# Predictions of a model fitted to DFT

Compound & Theory & Remark & Result \\
\hline
a-Ge₂₆Si₉Te₂₈Se₃₇ & ML-r2SCAN+rVV10 & a learned potential made the glass & density 4.53 g/cm³ \\
a-Ca₃₅Sb₄₈Te₁₇ & ML-DFT (r2SCAN) & a learned potential made the glass & static dielectric constant 24.7 \\